Output of a DFT surrogate for materials that may not exist.

ML-r2SCAN with HSE06 band edges run on cubic Ba2ZnCrO6 (space group Fm-3m, no. 225), missing Zn atom, in the growth that favours it most (remark: further charges may be stable) finished: defect formation energy at mid-gap = 1.83 eV
ML-r2SCANh run on monoclinic Sr5Ta2O10 (space group Pc, no. 7) finished: ε∞ = 3.54
ML-r2SCAN+rVV10 with HSE06 band edges run on orthorhombic PbAl2S4 (space group Cccm, no. 66), Pb-on-S antisite (remark: further charges may be stable) finished: (0/−) defect level above the top of the valence band = 2.44 eV
ML-r2SCAN meta-GGA run on film of Ti3Ir on zinc selenide (001) finished: γ_int = 0.04 J/m2